A fitted model's guesses for materials that may not exist:

At the ML-r²SCAN with HSE06's shift level, amorphous Na51Si49 oxide (remark: a learned potential made the glass; this method failed a lab check) shows an estimated Tauc gap of 5.29 eV.
At the ML-r²SCAN+rVV10 level, bilayer NiAl2S4 (remark: this method failed a lab check) shows a work of separation of 0.273 J/m².
At the ML model of the study of adsorption in HSE06+D4 (starting from r²SCAN's structures) level, the (112̄1) facet of MgCoB (P6̄2m) shows an adsorption energy of COOH by HSE06+D4 of -2.50 eV.
According to ML-r2SCAN meta-GGA, v_Rh⁰ in La₂CoRh₃Ge₄ (P4̄m2) (Rh-rich) has a formation energy of 1.79 eV.
At the ML-r2SCAN meta-GGA level, a neutral Ni vacancy in Mg3TiNi2 (Fd-3m) (Ni-rich) shows a formation energy of 1.75 eV.
At the ML-DD-RSH-CAM level, P vacancy in MgCdGe2P4 (I-4) (remark: further charges may be stable) shows a transition level above valence band (+1/0) of 0.69 eV.
At the ML-GW (G0W0 from r²SCAN) level, PuCuTe (P4/nmm) shows an estimated band gap of 0.22 eV.
At the ML-r²SCAN+rVV10 level, CsPdPS4 (I4/mcm) shows a formation energy of -0.75 eV/atom.
At the ML model of a learned potential level, amorphous 52SrO–48GeO₂ (mol%) shows a density of 4.17 g/cm³.
At the ML-r²SCAN+U on a learned potential's paths level, Sr interstitial migration in 2H-SrCoO₃ (ion charge: 2, path: the easiest) shows a migration barrier of 1.02 eV.
At the ML-r²SCAN+rVV10 level, P-421c Pd4S(001) on P63/m Si3N4(0001), fit 2 (remark: this method failed a lab check) shows a work of separation of 2.87 J/m².
At the ML-HSE06 on a learned potential's paths level, Ba vacancy diffusion in Ba₂Cu₃O₅ (Cmmm) (ion charge: 2, path: the easiest) shows a migration barrier of 2.35 eV.
At the ML-r2SCAN meta-GGA level, the GaN (0001̄)–RuZn₃ interface shows an interface energy of 1.42 J/m².
According to ML-r²SCAN+rVV10, an Au (110) [Fm3̄m]/Au (111) [Fm3̄m] junction (remark: this method failed a lab check) has a work of separation of 2.34 J/m².
According to ML-r²SCAN and HSE06, Ag₈BiGa₇Se₈S₈ (P1) has an electronic permittivity of 6.84.
According to ML-HSE06+SOC, the SiGe (Ge fraction 0.71875)/SiSn (Sn fraction 0.0625) heterojunction grown on Si(001) (remark: this method failed a lab check) has an electron barrier from the first layer into the second of -0.28 eV.
According to ML-HSE06+SOC, the GaPSb (Sb fraction 0.25)/InAlP (In fraction 0.3125) heterojunction grown on InP(001) (remark: this method failed a lab check) has an electron barrier from the first layer into the second of 0.01 eV.
At the ML-r2SCAN meta-GGA level, amorphous 41.1Ta₂O₅–37.5Bi₂O₃–21.4TiO₂ (mol%) (remark: a learned potential made the glass) shows a static dielectric constant of 25.4.
According to ML-r²SCAN+rVV10, amorphous Hf₀.₄₉Y₀.₃₂La₀.₁₉O₁.₃₃₅N₀.₂₇₃ (remark: a learned potential made the glass) has a density of 7.47 g/cm³.
According to ML-r2SCAN meta-GGA, Rb4BeP2 (R-3m) has a bulk modulus of 16.1 GPa.
At the ML-r²SCAN+rVV10 level, ZnB₄S₇ (Cmc2₁) shows a shear modulus of 66 GPa.
At the ML-r2SCAN meta-GGA level, NpTaO₅ (C2/c) shows a mean electron effective mass of 3.1 m_e.
At the ML-r²SCAN+U, with HSE06's ε∞ level, ordered Cd₀.₅Zn₀.₅O (R3m) shows a static dielectric constant of 10.4.
According to ML-HSEsol, Cd5Se4S (I-4m2) has an electronic permittivity of 5.89.
At the ML-r²SCAN+rVV10 level, Hf₃PtTe₂ (Aea2) shows a bulk modulus of 73 GPa.
At the ML model of the study of adsorption in HSE06+D4 (starting from r²SCAN's structures) level, the (001) surface of CaMgPd (Pnma) shows an adsorption energy of H by HSE06+D4 of -0.52 eV.
According to ML-r²SCAN+rVV10 with HSE06 band edges, 1L BiOI on a Sb (0001) electrode (remark: this method failed a lab check) has an electron barrier of -0.25 eV.
According to ML-RPBE, the (110) surface of LaSiGe3 (I4mm) has an adsorption energy of H by RPBE of 0.01 eV.
According to ML-r²SCAN+rVV10, amorphous 29Ga₂O₃–23.7In₂O₃–47.3ZnO (mol%) (remark: a learned potential made the glass) has a Young's modulus of 103 GPa.
According to ML-r2SCAN meta-GGA, MnTa2Se5 (Cmcm) has a phonon-limited resistivity at 300 K of 156 μΩ cm.
At the ML-r²SCAN+rVV10 level, amorphous Zr47Sr43La10 oxide (remark: a learned potential made the glass) shows a density of 5.00 g/cm³.
At the ML-r²SCAN+U+rVV10 level, NiCo5O12 (P-1) shows a bulk modulus of 82 GPa.